Learned estimates of DFT results for possibly hypothetical materials

We ran ML-RPBE on the PdTaSi (010) surface (Cmcm, #63) and found that its ΔE_H (RPBE) is -0.16 eV.

When the (10-18) surface of Ba2Ge2Bi (P63/mmc) is calculated with ML-RPBE, the ΔE_Cl (RPBE) is -1.88 eV.